Machine-learning estimates, not calculations

- Pm-3m YPd3(111) on P4/mmm PdHg(101): ML-estimated r2SCAN+rVV10 work of interfacial separation 2.91 J m⁻²
- InBr(010) [Cmcm] on a MgF2(100) [P4_2/mnm] substrate: ML-estimated r2SCAN+rVV10 work of interfacial separation 0.22 J m⁻²
- TiB(101) [Pnma] on a Bi2Ru2O7(111) [Fd-3m] substrate: ML-estimated r2SCAN+rVV10 work of interfacial separation 5.3 J m⁻²
- Co2Si(101) [Pnma] on an YGa2(10-11) [P6/mmm] substrate: ML-estimated r2SCAN+rVV10 work of interfacial separation 3.35 J m⁻²
- Fm-3m TiN(100) on Pbcn Rh2S3(100): ML-estimated r2SCAN+rVV10 (remark: this method failed a lab check: work of separation) work of interfacial separation 1.42 J m⁻²
- molybdenum disilicide-structured MoSi2(110) with a CuAu(101) overlayer: ML-estimated r2SCAN+rVV10 (remark: this method has passed no lab check, and failed one on pairs that react) work of separation (WoS) 2.89 J m⁻²
- ZnSe(110) [F-43m] on a CaZrO3(010) [Pnma] substrate: ML-estimated r2SCAN+rVV10 work of interfacial separation 0.9 J m⁻²
- FeSi-structured RhSi(001) with a Ni(111) overlayer: ML-estimated r2SCAN+rVV10 (remark: this method has passed no lab check, and failed one on pairs that react) work of separation (WoS) 3.64 J m⁻²
- Pm-3m TbMg(100) on P-421c Pd4Se(110): ML-estimated r2SCAN+rVV10 work of interfacial separation 4.13 J m⁻²
- Gd2BiO2(101) [I4/mmm] on a Fe3Si(111) [Fm-3m] substrate: ML-estimated r2SCAN+rVV10 work of interfacial separation 2.49 J m⁻²
- P63mc ZnS(0001)A [4H polytype] on P-3m1 La2O3(0001): ML-estimated r2SCAN+rVV10 work of interfacial separation 1.07 J m⁻²
- LuIr2(110) [Fd-3m] on a MgPd(110) [Pm-3m] substrate: ML-estimated r2SCAN+rVV10 work of interfacial separation 3.11 J m⁻²
- SrRuO3(010) [Pnma] on a PtSn(10-10) [P6_3/mmc] substrate: ML-estimated r2SCAN+rVV10 work of interfacial separation 1.46 J m⁻²
- C-terminated antiperovskite-structured Ti3AlC(001) with an Ag(001) overlayer: ML-estimated r2SCAN+rVV10 (remark: this method has passed no lab check, and failed one on pairs that react) work of separation (WoS) 2.03 J m⁻²
- P213 CoSi(100) on Fm-3m Co(111): ML-estimated r2SCAN+rVV10 work of interfacial separation 4.05 J m⁻²
- Pm-3m ZrRu(100) on P3121 IrGe4(0001): ML-estimated r2SCAN+rVV10 work of interfacial separation 4.27 J m⁻²
- TiGe2(111) [Fddd] on a V3B4(001) [Immm] substrate: ML-estimated r2SCAN+rVV10 work of interfacial separation 3.73 J m⁻²
- Y2MoO6(010) [C2/c] on a SrCN2(01-12) [R-3m] substrate: ML-estimated r2SCAN+rVV10 work of interfacial separation 1.11 J m⁻²
- YIr2(110) [Fd-3m] on a CaMg2As2(0001) [P-3m1] substrate: ML-estimated r2SCAN+rVV10 (remark: this method failed a lab check: work of separation) work of interfacial separation 2.3 J m⁻²
- Im-3m Cr(110) on Fm-3m ErAs(100): ML-estimated r2SCAN+rVV10 work of interfacial separation 2.35 J m⁻²
- Fm-3m YH2(110) on P63/mmc Ti2GaC(0001): ML-estimated r2SCAN+rVV10 work of interfacial separation 1.99 J m⁻²
- PtGe2(110) [Pnnm] on a ScB12(110) [Fm-3m] substrate: ML-estimated r2SCAN+rVV10 work of interfacial separation 2.61 J m⁻²
- YSi2(101) [I4_1/amd] on a TaN(100) [Fm-3m] substrate: ML-estimated r2SCAN+rVV10 work of interfacial separation 1.75 J m⁻²
- Pt(100) [Fm-3m] on an YN(100) [Fm-3m] substrate: ML-estimated r2SCAN+rVV10 (remark: this method failed a lab check: work of separation) work of interfacial separation 2.67 J m⁻²
- Pbcn CaNb2O6(010) on Ama2 Sr2SnS4(100): ML-estimated r2SCAN+rVV10 work of interfacial separation 0.58 J m⁻²
- Cmc21 MoP2(010) on I4/mcm W5Si3(100): ML-estimated r2SCAN+rVV10 work of interfacial separation 2.14 J m⁻²
- Gd2BiO2(001) [I4/mmm] on a BaZrO3(100) [Pm-3m] substrate: ML-estimated r2SCAN+rVV10 (remark: this method failed a lab check: work of separation) work of interfacial separation 1.98 J m⁻²
- Rh2P(111) [Fm-3m] on a TlErS2(0001) [R-3m] substrate: ML-estimated r2SCAN+rVV10 (remark: this method failed a lab check: work of separation) work of interfacial separation 0.69 J m⁻²
- ZrTe(10-11) [P-6m2] on a TiAl3(112) [I4/mmm] substrate: ML-estimated r2SCAN+rVV10 work of interfacial separation 2.48 J m⁻²
- ZrRh3(110) [Pm-3m] on a LaZn(110) [Pm-3m] substrate: ML-estimated r2SCAN+rVV10 work of interfacial separation 4.21 J m⁻²
- HfO2(110) [Pca2_1] on a Cu2SiS3(010) [Cc] substrate: ML-estimated r2SCAN+rVV10 work of interfacial separation 1.7 J m⁻²
- BN(0001) (layered boron nitride type) with a TiAl(101) overlayer: ML-estimated r2SCAN+rVV10 (remark: this method failed its lab check) work of separation (WoS) 0.29 J m⁻²